Estimated by a model fitted to DFT

formula & symmetry & system & theory & result \\
\hline
2H-MoS2 & P63/mmc & Li on Mo's site next to Re on Mo's site & ML-predicted hybrid DFT (HSE06) & binding energy E$_b$ (energy released on pairing) for (Li$_\text{Mo}$-Re$_\text{Mo}$)$^{-}$ formed from Li$_\text{Mo}^{2-}$ + Re$_\text{Mo}^{+}$ 1.12 eV \\
zinc-blende Si$_{0.5}$Ge$_{0.5}$ & - & Pt$_\text{Si}$-Vac$_\text{Si}$ pair, modeled as an ordered alloy & ML-hybrid DFT (HSE06) & binding energy E$_b$ (energy released on pairing) for neutral defects 0.82 eV \\
silicon-I & - & Fe$_\text{i}$-Mn$_\text{i}$ pair & surrogate hybrid DFT (HSE06) & binding energy E$_b$ (energy released on pairing) for neutral defects 0.57 eV \\
quartz (silicon dioxide) & P3$_2$21 & Na$_\text{Si}$-Zn$_\text{Si}$ pair & ML-predicted hybrid DFT (HSE06) & binding energy E$_b$ (energy released on pairing) for (Na$_\text{Si}$-Zn$_\text{Si}$)$^{2-}$ formed from Na$_\text{Si}^{-}$ + Zn$_\text{Si}^{-}$ 1.23 eV \\
zinc-blende InP & F-43m & interstitial Cu next to interstitial Cu & surrogate hybrid DFT (HSE06) & binding energy E$_b$ (energy released on pairing) for Fermi level at the conduction band minimum -0.17 eV \\
3C-silicon carbide & - & Sb$_\text{Si}$-Li$_\text{i}$ pair & surrogate hybrid DFT (HSE06) & binding energy E$_b$ (energy released on pairing) for (Sb$_\text{Si}$-Li$_\text{i}$)$^{2+}$ formed from Sb$_\text{Si}^{+}$ + Li$_\text{i}^{+}$ -0.39 eV \\
polar orthorhombic hafnium dioxide & Pca2$_1$ & Zr$_\text{Hf}$-Mn$_\text{i}$ pair & estimated hybrid DFT (HSE06) & binding energy E$_b$ (energy released on pairing) for (Zr$_\text{Hf}$-Mn$_\text{i}$)$^{2-}$ formed from Zr$_\text{Hf}^{0}$ + Mn$_\text{i}^{2-}$ 0.27 eV \\
sapphire (aluminium oxide) & - & Vac$_\text{Al}$-Cu$_\text{i}$ pair & ML-predicted hybrid DFT (HSE06) & binding energy E$_b$ (energy released on pairing) for (Vac$_\text{Al}$-Cu$_\text{i}$)$^{2+}$ formed from Vac$_\text{Al}^{0}$ + Cu$_\text{i}^{2+}$ 2.79 eV \\
wurtzite beryllia & - & As$_\text{O}$-Li$_\text{i}$ pair & surrogate hybrid DFT (HSE06) & binding energy E$_b$ (energy released on pairing) for (As$_\text{O}$-Li$_\text{i}$)$^{+}$ formed from As$_\text{O}^{0}$ + Li$_\text{i}^{+}$ 0.39 eV \\
IGZO (InGaZnO$_4$) & P2/m & Ag$_\text{Zn}$-Mg$_\text{Zn}$ pair, modeled as an ordered alloy & surrogate hybrid DFT (HSE06) & binding energy E$_b$ (energy released on pairing) for (Ag$_\text{Zn}$-Mg$_\text{Zn}$)$^{-}$ formed from Ag$_\text{Zn}^{-}$ + Mg$_\text{Zn}^{0}$ 0.05 eV \\
monoclinic ZrO2 & P21/c & Ag on Zr's site next to a vacancy of Zr & ML-estimated hybrid DFT (HSE06) & binding energy E$_b$ (energy released on pairing) for (Ag$_\text{Zr}$-Vac$_\text{Zr}$)$^{-}$ formed from Ag$_\text{Zr}^{-}$ + Vac$_\text{Zr}^{0}$ 1.13 eV \\
α-quartz germanium oxide & - & Si$_\text{O}$-Li$_\text{i}$ pair & ML-predicted hybrid DFT (HSE06) & binding energy E$_b$ (energy released on pairing) for (Si$_\text{O}$-Li$_\text{i}$)$^{5+}$ formed from Si$_\text{O}^{4+}$ + Li$_\text{i}^{+}$ -1.31 eV \\